Neural-network predictions for materials that may not exist (not first-principles results)

- Ti2Sc2YBa3O10 [Pnma], neutral O vacancy (V_O), in the oxygen-rich limit: ML-r²SCAN E_form 6.58 eV
- Ta4Hf4Fe7NaO24 [P-43m], neutral O vacancy (V_O), in the oxygen-rich limit: ML-r²SCAN E_form 5.41 eV
- Cd2SnGeN4 [I-4], neutral N vacancy, N-rich: ML-r²SCAN E_form 0.77 eV
- AgNa2Sb [Cmcm], neutral Ag vacancy (V_Ag), in the silver-rich limit: ML-r²SCAN E_form 1.06 eV
- Rh5Se4 [P21/c], neutral Rh vacancy (V_Rh), in the rhodium-rich limit: ML-r²SCAN E_form 0.64 eV
- ReZr7O16 [P1], neutral Zr vacancy (V_Zr), in the zirconium-rich limit: ML-r²SCAN E_form 9.41 eV
- LaBiO4 [P2/c], neutral O vacancy, O-rich: ML-r²SCAN E_form 1.12 eV
- TiHf6ScN10 [Cm], neutral N vacancy (V_N), in the nitrogen-rich limit: ML-r²SCAN E_form 3.82 eV
- Y2Ir3Ni5 [Ibam], neutral Ni vacancy, Ni-rich: ML-r²SCAN E_form 1.09 eV
- RbCuPdTe5 [P21/m], neutral Te vacancy, Te-rich: ML-r²SCAN E_form 0.72 eV
- Au3CuHf8 [P4/mmm], neutral Au vacancy (V_Au), in the gold-rich limit: ML-r²SCAN E_form 2.04 eV
- Sn2Co2Ca [I4/mmm], neutral Ca vacancy (V_Ca), in the calcium-rich limit: ML-r²SCAN E_form 2.99 eV
- Nb2LaKO7 [Amm2], neutral O vacancy (V_O), in the oxygen-rich limit: ML-r²SCAN E_form 4.84 eV
- Hg2Cu2O5 [P4/mmm], neutral O vacancy (V_O), in the oxygen-rich limit: ML-r²SCAN E_form 0.47 eV
- TaZn3 [P-62m], neutral Zn vacancy, Zn-rich: ML-r²SCAN E_form 1.57 eV
- Ni2LaSi2 [P4/nmm], neutral La vacancy (V_La), in the lanthanum-rich limit: ML-r²SCAN E_form 4.79 eV